Crystal; Space group; System; Theory; Remark; Result
orthorhombic RaAl2B2O8; Pnma; -; ML-r²SCAN; -; ε_inf 2.69
monoclinic Dy2SnSe; C2/c; (24-1) facet; ML-r²SCAN; -; work function 3.80 eV
Ge/AlSb0.0625P0.9375 heterostructure, coherently strained to (001)-oriented GaAs; -; -; ML-HSE06+SOC; this method failed a lab check; conduction-band edge of AlP0.9375Sb0.0625 above that of Ge -0.40 eV
amorphous (SiO2)0.455(Al2O3)0.198(HfO2)0.263(ZrO2)0.084; -; -; ML-r²SCAN with HSE06's shift; "a learned potential made the glass; this method failed a lab check"; estimated E_Tauc 5.85 eV
trigonal Li2AuVO2; P-3m1; -; ML-r²SCAN; -; compression modulus 115 GPa
Li2ScZn12Cu3; P-1; -; ML-r²SCAN; -; shear modulus of elasticity 44.2 GPa
ReV on amorphous Al2O3; -; -; ML-r²SCAN; a learned potential made the glass; unrelaxed work of separation 2.67 J m-2
rhombohedral Bi; R-3m; dilute La solute; ML-r²SCAN+rVV10; -; dissolution energy from the elemental solute -1.31 eV
tetragonal SrAs4Sn4; I4/mmm; (110) facet; ML-r²SCAN; -; surface energy per unit area 0.30 J m-2
Hf3Au2Al; Fd-3m; -; ML-HSE06; -; estimated bandgap energy 0.00 eV
crystalline MoTaN2/a-Al2O3; -; -; ML-r²SCAN; "a learned potential made the glass; this method failed a lab check"; metal gate effective work function 4.86 eV
tetragonal Sc4TiCu5; P4/mmm; -; ML-r²SCAN; -; compression modulus 102 GPa
monoclinic Li2CO3; C2/c; -; ML-r²SCAN and HSE06; -; εs 5.00
monoclinic Ti2V4Au3C3; C2/c; -; ML-r²SCAN; -; compression modulus 190 GPa
tetragonal Cs2HgF5; I4; -; ML-HSE06; -; estimated bandgap energy 1.70 eV
Rh (001)/diamond-type C (110); -; -; ML-r²SCAN+rVV10 with HSE06 band edges; -; electron Schottky barrier 4.10 eV